Estimates, from a fitted model

For each compound: ML-estimated electrical resistivity [μΩ·cm]; ML-estimated shear modulus [GPa]; ML-estimated incompressibility [GPa]
Ir2In8O (space group P42/mnm) = 210 40.2 84
HoZnSb = 56 42.3 67
K<sub>3</sub>Cr<sub>6</sub>Fe<sub>6</sub>B<sub>3</sub>Ru<sub>7</sub> = 152 54 106
YSnPt2 (space group Fm-3m) = 51 36.8 138
Yb<sub>5</sub>Sn<sub>17</sub>Ir<sub>4</sub>Si<sub>6</sub> = 94 40.5 85
CaAl<sub>9</sub>Cu<sub>2</sub> = 18.0 45.6 81
Nb<sub>2</sub>CoO = 67 85 227
Ba<sub>2</sub>Mg<sub>3</sub>Cu<sub>9</sub>As<sub>7</sub> = 82 33.7 67